Surrogate-model predictions

When R-3c Ni3C(01-12) on R-3m MgAl2Se4(0001) is calculated with ML-predicted r²SCAN+rVV10 (remark: this method failed a lab check: work of separation), the work of separation is 0.98 J/m².

We ran ML-predicted r²SCAN+rVV10 on Ce(111) in contact with B-terminated ZrB₂(0001) (aluminium diboride type) (remark: this method has passed no lab check, and failed one on pairs that react) and found that its work of separation is 5.74 J/m².

When C2/m Nb6C5(110) on Pm-3m CoGa(111) is calculated with ML-predicted r²SCAN+rVV10, the work of separation is 4.89 J/m².

We ran ML-predicted r²SCAN+rVV10 on the MgAg(110) [Pm-3m]/Li₂Te(111) [Fm-3m] interface (remark: this method failed a lab check: work of separation) and found that its work of separation is 0.47 J/m².